ML estimates (not simulated directly)

We ran ML-r²SCAN+rVV10 with HSE06 band edges on a Hf2S(0001) contact on ScAl3C3(0001) (remark: this method failed a lab check) and found that its Schottky barrier height for electrons is 0.48 eV. When a Ti2AlC(0001) contact on PbZrO3(100) is calculated with ML-r²SCAN+rVV10 with HSE06 band edges (remark: this method failed a lab check), the Schottky barrier height for electrons is 1.62 eV. When a LaSe(100) contact on BaPdS2(010) is calculated with ML-r²SCAN+rVV10 with HSE06 band edges (remark: this method failed a lab check), the Schottky barrier height for electrons is 0.05 eV. We ran ML-r²SCAN+rVV10 with HSE06 band edges on I41md NbAs(001) on I4/mmm SnF4(001) (remark: this method failed a lab check) and found that its Schottky barrier height for electrons is 0.02 eV. We ran ML-r²SCAN+rVV10 with HSE06 band edges on Pm-3m LaSn3(100) on Immm Na2PtO2(011), fit 4 (remark: this method failed a lab check) and found that its Schottky barrier height for electrons is 1.18 eV. When a Co2MnGe(110) contact on LaYO3(100) is calculated with ML-r²SCAN+rVV10 with HSE06 band edges (remark: this method failed a lab check), the Schottky barrier height for electrons is 2.92 eV. When a MgAg(110) contact on Dy2O3(110) is calculated with ML-r²SCAN+rVV10 with HSE06 band edges (remark: this method failed a lab check; 4f levels left out), the Schottky barrier height for electrons is 1.42 eV. When Fm-3m Au(110) on Fm-3m CaF2(111) is calculated with ML-r²SCAN+rVV10 with HSE06 band edges (remark: this method failed a lab check), the Schottky barrier height for electrons is 4.27 eV. When a NdCd(110) contact on Cu2O(111) is calculated with ML-r²SCAN+rVV10 with HSE06 band edges (remark: this method failed a lab check; 4f levels left out), the Schottky barrier height for electrons is 0.53 eV. When a TmMg(110) contact on LaTaS4(010) [P2/c] is calculated with ML-r²SCAN+rVV10 with HSE06 band edges (remark: this method failed a lab check; 4f levels left out), the Schottky barrier height for electrons is 0.01 eV. We ran ML-r²SCAN+rVV10 with HSE06 band edges on an Au(100) contact on AlAs(110) (remark: this method failed a lab check) and found that its Schottky barrier height for electrons is 1.00 eV. We ran ML-r²SCAN+rVV10 with HSE06 band edges on a NbSi2(0001) contact on Sr2Sn(001) (remark: this method failed a lab check) and found that its Schottky barrier height for electrons is 0.38 eV. We ran ML-r²SCAN+rVV10 with HSE06 band edges on a FeCo(110) contact on ZnSe(110), lattice match 2 (remark: this method failed a lab check) and found that its Schottky barrier height for electrons is 0.37 eV. When a V3Sb(111) contact on AlP(110) is calculated with ML-r²SCAN+rVV10 with HSE06 band edges (remark: this method failed a lab check), the Schottky barrier height for electrons is 0.68 eV. When P63/mmc Nb4AlC3(0001) on R-3 CaSnO3(0001) is calculated with ML-r²SCAN+rVV10 with HSE06 band edges (remark: this method failed a lab check), the Schottky barrier height for electrons is -0.06 eV. When a Co2Si(100) contact on rhombohedral GeTe(11-20) is calculated with ML-r²SCAN+rVV10 with HSE06 band edges (remark: this method failed a lab check), the Schottky barrier height for electrons is 0.59 eV. We ran ML-r²SCAN+rVV10 with HSE06 band edges on a Ta2N(11-2-1) contact on SrZn2As2(0001) (remark: this method failed a lab check) and found that its Schottky barrier height for electrons is 0.38 eV. When a ScGe2(010) contact on Sr3SiO5(101) is calculated with ML-r²SCAN+rVV10 with HSE06 band edges (remark: this method failed a lab check), the Schottky barrier height for electrons is 1.96 eV. When a Fe(110) contact on CaTe(100) is calculated with ML-r²SCAN+rVV10 with HSE06 band edges (remark: this method failed a lab check), the Schottky barrier height for electrons is 0.37 eV. We ran ML-r²SCAN+rVV10 with HSE06 band edges on a Mo5Si3(110) contact on Rb2P3(011) (remark: this method failed a lab check) and found that its Schottky barrier height for electrons is 0.80 eV. We ran ML-r²SCAN+rVV10 with HSE06 band edges on P63/mmc Mg(0001) on P-43m Cu3TaS4(110), fit 2 (remark: this method failed a lab check) and found that its Schottky barrier height for electrons is 0.95 eV. When a La2BiO2(101) contact on PbBr2(101) is calculated with ML-r²SCAN+rVV10 with HSE06 band edges (remark: this method failed a lab check), the Schottky barrier height for electrons is 0.22 eV. When a PdGe(101) contact on KBr(100) is calculated with ML-r²SCAN+rVV10 with HSE06 band edges (remark: this method failed a lab check), the Schottky barrier height for electrons is 2.57 eV. We ran ML-r²SCAN+rVV10 with HSE06 band edges on an YZn(100) contact on ScPO4(110) (remark: this method failed a lab check) and found that its Schottky barrier height for electrons is 1.24 eV. We ran ML-r²SCAN+rVV10 with HSE06 band edges on R3m NiS(10-11) on Cmc21 Si2N2O(010) (remark: this method failed a lab check) and found that its Schottky barrier height for electrons is 4.80 eV. We ran ML-r²SCAN+rVV10 with HSE06 band edges on a NdCd(100) contact on La2O2Se(0001) (remark: this method failed a lab check; 4f levels left out) and found that its Schottky barrier height for electrons is 0.46 eV. When Fm-3m TiC(100) on I4/mmm RbAgO(101) is calculated with ML-r²SCAN+rVV10 with HSE06 band edges (remark: this method failed a lab check), the Schottky barrier height for electrons is 1.16 eV. We ran ML-r²SCAN+rVV10 with HSE06 band edges on P63/mmc Zr2InN(0001) on C2/m Lu2Si2O7(110) (remark: this method failed a lab check) and found that its Schottky barrier height for electrons is 1.36 eV. When a PdTe2(0001) contact on MoSe2(0001) is calculated with ML-r²SCAN+rVV10 with HSE06 band edges (remark: this method failed a lab check), the Schottky barrier height for electrons is 0.74 eV. When a MnPt(110) contact on NaCl(100) is calculated with ML-r²SCAN+rVV10 with HSE06 band edges (remark: this method failed a lab check), the Schottky barrier height for electrons is 2.53 eV. We ran ML-r²SCAN+rVV10 with HSE06 band edges on a Pt(111) contact on HgF2(111) (remark: this method failed a lab check) and found that its Schottky barrier height for electrons is 0.13 eV. We ran ML-r²SCAN+rVV10 with HSE06 band edges on a PtCoO2(0001) contact on LaTaO4(001) (remark: this method failed a lab check) and found that its Schottky barrier height for electrons is 1.95 eV.